Values estimated by a neural network (not simulated directly):

ML-r2SCAN run on Al–B–La–O–N glass (27.9 at.% Al, 8.1 at.% B, 6.9 at.% La, 42.9 at.% O and 14.3 at.% N) (remark: a learned potential made the glass) finished: static dielectric constant = 11.2
ML-r2SCAN run on NiGeTeS glass (atomic ratio Ni:Ge:Te:S = 38:19:31:12) (remark: a learned potential made the glass) finished: static dielectric constant = 19.7
ML-r2SCAN run on In22.4Ga8.8Sn4.4Zn4.4O60 glass (remark: a learned potential made the glass) finished: static dielectric constant = 15.0
ML-r2SCAN run on Al28.6Y6.7Si3.9O60.8 glass (remark: a learned potential made the glass) finished: static dielectric constant = 9.6
ML-r2SCAN run on amorphous Ca41Al25Ge21Si13 oxide (remark: a learned potential made the glass) finished: static dielectric constant = 9.5
ML-r2SCAN run on SiBN:H glass (5 at.% Si, 27 at.% B, 26 at.% N and 42 at.% H, mass density 1.649 g cm⁻³) (remark: a learned potential made the glass) finished: static dielectric constant = 4.44
ML-r2SCAN run on Zr–Nb–O–N glass (27 at.% Zr, 10 at.% Nb, 31.5 at.% O and 31.5 at.% N) (remark: a learned potential made the glass) finished: static dielectric constant = 30.6
ML-r2SCAN run on amorphous Sn57Ga26In17 oxide (remark: a learned potential made the glass) finished: static dielectric constant = 14.2
ML-r2SCAN run on amorphous Ti53Fe47 oxide (remark: a learned potential made the glass) finished: static dielectric constant = 24.2
ML-r2SCAN run on Si:H glass (44 at.% Si and 56 at.% H, mass density 1.927 g cm⁻³) (remark: a learned potential made the glass) finished: static dielectric constant = 8.8
ML-r2SCAN run on Ba17.2Hf15.6Zr6.2O60.9 glass (remark: a learned potential made the glass) finished: static dielectric constant = 16.1
ML-r2SCAN run on Al–Zr–O–N glass (35.8 at.% Al, 7.3 at.% Zr, 34.1 at.% O and 22.8 at.% N) (remark: a learned potential made the glass) finished: static dielectric constant = 12.2